These calculated values have been blurred a little, so none is exact

Crystal & Space group & Case & Method & Remark & Result \\
\hline
monoclinic HfO$_{2}$ & P2$_{1}$/c & N$_\text{O}$-Cu$_\text{i}$ & approximate hybrid DFT (HSE06) & - & transition level above valence band (+1/0) 1.77 eV \\
cubic Y$_{2}$O$_{3}$ & - & Hf$_\text{Y}$-Va$_\text{O}$ & approximate hybrid DFT (HSE06) & - & transition level above valence band (+3/+2) 2.64 eV \\
CuAu-I ordered In$_{0.5}$Ga$_{0.5}$As & P$\bar{4}$m2 & Te$_\text{As}$-Va$_\text{In}$, an ordered alloy & approximate hybrid DFT (HSE06) & - & transition level above valence band (-1/-2) 1.26 eV \\
diamond cubic Si & Fd$\bar{3}$m & Au$_\text{Si}$-Se$_\text{Si}$ & approximate hybrid DFT (HSE06) & - & transition level above valence band (0/-1) 1.1 eV \\
rutile GeO$_{2}$ & P4$_{2}$/mnm & H$_\text{i}$-H$_\text{i}$ & approximate hybrid DFT (HSE06) & at or just beyond a band edge in HSE06 & transition level above valence band (+2/0) 3.96 eV \\
Si2N2O & Cmc21 & P on Si's site next to interstitial H & approximate hybrid DFT (HSE06) & some electrons of P_Si–H_i(-4) may be the host's own; P_Si–H_i(-4) may not be converged; the host may rearrange around P_Si–H_i(-4) & transition level above valence band (-2/-4) 6.11 eV \\
low quartz (SiO$_{2}$) & - & Ga$_\text{Si}$-Hf$_\text{Si}$ & approximate hybrid DFT (HSE06) & Ga_Si–Hf_Si(+1) has rearranged away from the named sites; Ga_Si–Hf_Si(0) has rearranged away from the named sites; the host may rearrange around Ga_Si–Hf_Si(+1) & transition level above valence band (+1/0) 0.29 eV \\
ordered Hf$_{0.5}$Zr$_{0.5}$O$_{2}$ & Pc & Sr$_\text{Hf}$-Ta$_\text{Hf}$, an ordered alloy & approximate hybrid DFT (HSE06) & - & transition level above valence band (-1/-2) 5.47 eV \\
zincblende Si$_{0.5}$Ge$_{0.5}$ & - & P$_\text{Si}$-Sb$_\text{Si}$, an ordered alloy & approximate hybrid DFT (HSE06) & - & transition level above valence band (+2/+1) 0.76 eV \\
wurtzite AlN & P6$_{3}$mc & Zr$_\text{Al}$ defect & approximate hybrid DFT (HSE06) & - & transition level above valence band (+1/0) 4.38 eV \\
C & Fd$\bar{3}$m & P$_\text{C}$-P$_\text{C}$ & approximate hybrid DFT (HSE06) & P_C–P_C(-1) has rearranged away from the named sites; the host may rearrange around P_C–P_C(-1); P_C–P_C(-2) has rearranged away from the named sites; the host may rearrange around P_C–P_C(-2) & transition level above valence band (-1/-2) 4.78 eV \\
monoclinic Ga$_{2}$O$_{3}$ & - & Ca$_\text{Ga}$-Mg$_\text{Ga}$ & approximate hybrid DFT (HSE06) & - & transition level above valence band (-1/-2) 0.82 eV \\
cubic CaF$_{2}$ & - & La$_\text{Ca}$ defect & approximate hybrid DFT (HSE06) & the host may rearrange around La_Ca(-1) & transition level above valence band (0/-1) 8.8 eV \\
wurtzite BeO & P6$_{3}$mc & Va$_\text{Be}$-Va$_\text{O}$ & approximate hybrid DFT (HSE06) & v_Be–v_O(-4) is lower with its parts further apart; v_Be–v_O(-4) may not be converged & transition level above valence band (-2/-4) 9.46 eV \\
BN & F$\bar{4}$3m & Mg$_\text{B}$-Mg$_\text{B}$ & approximate hybrid DFT (HSE06) & - & transition level above valence band (0/-1) 0.27 eV \\
rutile TiO$_{2}$ & P4$_{2}$/mnm & Ga$_\text{Ti}$-Va$_\text{O}$ & approximate hybrid DFT (HSE06) & sensitive to the host's soft mode & transition level above valence band (+1/0) 3.08 eV \\
c-In$_{2}$O$_{3}$ & - & F$_\text{O}$-N$_\text{O}$ & approximate hybrid DFT (HSE06) & - & transition level above valence band (+2/+1) 1.08 eV \\
cubic InP & F$\bar{4}$3m & O$_\text{P}$-Se$_\text{P}$ & approximate hybrid DFT (HSE06) & the host may rearrange around O_P–Se_P(0) & transition level above valence band (+2/0) 0.91 eV \\
rhombohedral perovskite AlLaO$_{3}$ & - & Va$_\text{Al}$ defect & approximate hybrid DFT (HSE06) & - & transition level above valence band (0/-3) 0.77 eV \\
diamond-cubic Ge & Fd$\bar{3}$m & S$_\text{Ge}$-Sb$_\text{Ge}$ & approximate hybrid DFT (HSE06) & at or just beyond a band edge in HSE06 & transition level above valence band (+1/-1) 0.84 eV \\
4H-SiC & - & Mg$_\text{Si}$-Sc$_\text{Si}$ & approximate hybrid DFT (HSE06) & - & transition level above valence band (-2/-3) 1.38 eV \\
HfSiO4 & I41/amd & Si on Hf's site next to a vacancy of O & approximate hybrid DFT (HSE06) & - & transition level above valence band (-1/-2) 4.91 eV \\
alpha-Al$_{2}$O$_{3}$ & R$\bar{3}$c & Cl$_\text{O}$-O$_\text{i}$ & approximate hybrid DFT (HSE06) & - & transition level above valence band (+1/-1) 4.28 eV \\
2H-WSe$_{2}$ & P6$_{3}$/mmc & N$_\text{Se}$-Va$_\text{W}$ & approximate hybrid DFT (HSE06) & N_Se–v_W(0) is lower with its parts further apart; at or just beyond a band edge in HSE06 & transition level above valence band (+1/0) -0.57 eV \\
ZnGaInO$_{4}$ & P2/m & W$_\text{In}$-H$_\text{i}$, an ordered alloy & approximate hybrid DFT (HSE06) & - & transition level above valence band (+3/+2) 2.28 eV \\
wurtzite GaN & P63mc & Fe on Ga's site next to P on N's site & approximate hybrid DFT (HSE06) & - & transition level above valence band (0/-1) 2.68 eV \\
hexagonal La$_{2}$O$_{3}$ & - & N$_\text{O}$-Y$_\text{La}$ & approximate hybrid DFT (HSE06) & the host may rearrange around N_O–Y_La(+3); the host may rearrange around N_O–Y_La(+2) & transition level above valence band (+3/+2) 1.32 eV \\
tetragonal TiSrO$_{3}$ & I4/mcm & Va$_\text{O}$-Va$_\text{Sr}$ & approximate hybrid DFT (HSE06) & sensitive to the host's soft mode; the perfect host can distort, which the reference lacks; the host may rearrange around v_O–v_Sr(+2) & transition level above valence band (+2/0) 0.49 eV \\